# Surrogate-model predictions for known or invented materials (not calculations)

Crystal & Method & Remark & Work of separation [J/m²] \\
\hline
R-3m Bi(01-12) on Cmcm LaRh(111), fit 3 & ML-r2SCAN+rVV10 & this method failed a lab check & 1.60 \\